Estimates for ideal, clean interfaces

| crystal | method | remark | work of separation [J/m²] |
|---|---|---|---|
| Zr3O (10-11) on a SnS (100) substrate | surrogate r2SCAN+rVV10 | this method failed a lab check: work of separation | 2.1 |
| MnAs (10-10) on a Ta2GaC (0001) substrate | surrogate r2SCAN+rVV10 | - | 3.2 |
| Ni3Ge (110) on a TiSi2 (111) (Fddd) substrate | surrogate r2SCAN+rVV10 | - | 4.1 |
| AlTi4N3 (0001) on a Rb2PtC2 (11-20) substrate | surrogate r2SCAN+rVV10 | this method failed a lab check: work of separation | 1.6 |
| film of Cd (0001) on ZnTiO3 (10−14) (ilmenite type) | surrogate r2SCAN+rVV10 | this method failed a lab check: a work of adhesion's change between two substrates | 0.6 |
| P-6m2 WN(0001) on F-43m ZnS(111)A | surrogate r2SCAN+rVV10 | this method failed a lab check: work of separation | 1.9 |
| AlSb (111)B on a MgI2 (0001) substrate | surrogate r2SCAN+rVV10 | - | 0.2 |
| W5Si3 (101) on a VIr3 (111) substrate | surrogate r2SCAN+rVV10 | - | 5.1 |
| P63mc AlN(11-20) on Pcca BiGaO3(001) | surrogate r2SCAN+rVV10 | - | 2.6 |
| NiS (11-20) on a LaInO3 (001) substrate | surrogate r2SCAN+rVV10 | this method failed a lab check: work of separation | 1 |
| film of Ni (111) on KBr (110) (rock salt type) | surrogate r2SCAN+rVV10 | this method failed a lab check: a work of adhesion's change between two substrates | 0.5 |
| MgS (100) on a SnSb2Te4 (0001) substrate | surrogate r2SCAN+rVV10 | - | 0.3 |
| Rh (111) on a Ti5Si4 (001) substrate | surrogate r2SCAN+rVV10 | - | 4.9 |
| Th (111) on a V8N (100) substrate | surrogate r2SCAN+rVV10 | - | 3.5 |
| R-3m RbNdO2(10-14) on F-43m AlSb(110) | surrogate r2SCAN+rVV10 | - | 0.6 |
| film of Ru (0001) on MgB2 (10−11) (aluminium diboride type) | surrogate r2SCAN+rVV10 | this method has passed no lab check, and failed one on pairs that react | 4 |
| film of Fe (110) on GaN (11−20) (wurtzite type) | surrogate r2SCAN+rVV10 | this method failed its lab check | 2.6 |
| film of Y (0001) on B-terminated ScB2 (0001) (aluminium diboride type) | surrogate r2SCAN+rVV10 | this method has passed no lab check, and failed one on pairs that react | 5.3 |
| Fm-3m Pt(100) on F-43m InSb(100) | surrogate r2SCAN+rVV10 | this method failed a lab check: work of separation | 3.3 |
| Ti3O (10-11) on a HoTl (110) substrate | surrogate r2SCAN+rVV10 | - | 2.9 |
| LiPd (0001) on a CaF2 (111) substrate | surrogate r2SCAN+rVV10 | this method failed a lab check: work of separation | 0.7 |
| P42/mnm SnO2(100) on R3m Ga3PO7(11-20) | surrogate r2SCAN+rVV10 | - | 1.3 |
| TbTe (100) on a Ta2C (0001) substrate | surrogate r2SCAN+rVV10 | - | 2.1 |
| PtSi (101) on a PbS (110) substrate | surrogate r2SCAN+rVV10 | this method failed a lab check: work of separation | 1.1 |